crystalline Mo<sub>3</sub>NbC<sub>4</sub> electrode on alumina, with 2 O/nm² at the interface
functional: ML-r2SCAN
remark: a learned potential made the glass
unrelaxed work of separation: 2.25 J/m²

Y<sub>3</sub>AsTe<sub>3</sub> (#214), (110)-oriented surface
functional: ML-r2SCAN
surface energy: 0.61 J/m²

Ba<sub>2</sub>SiSe<sub>4</sub> (#11), P at the Se position
functional: ML-r2SCAN+rVV10 with HSE06 band edges
remark: further charges may be stable
transition level above valence band (0/-1): 1.23 eV

P42/mnm SnO2(101) on P21 HfZrO4(10-2) [ferroelectric hafnia (210)]
functional: ML-r2SCAN+rVV10 with HSE06 band edges
valence offset (film less substrate): -0.15 eV